1. Hf$_{3}$Si$_{2}$/GaN(0001) stack: ML-r2SCAN with HSE06 band edges (remark: this method failed a lab check) electron barrier 0.37 eV
2. VAu$_{2}$/Cd$_{2}$SeTe(110) stack: ML-r2SCAN with HSE06 band edges (remark: this method failed a lab check) electron barrier -0.02 eV
3. ErH2 contact on In2AsP(110): ML-r2SCAN with HSE06 band edges (remark: this method failed a lab check; 4f levels left out) electron barrier -0.25 eV
4. MnSi/c-BN(110) stack: ML-r2SCAN with HSE06 band edges (remark: this method failed a lab check) electron barrier 2.91 eV